Formula; Symmetry; Method; Predicted band gap [eV]
Sr2IrZn3Sn4; P-4m2, tetragonal; ML-r²SCAN; 0.0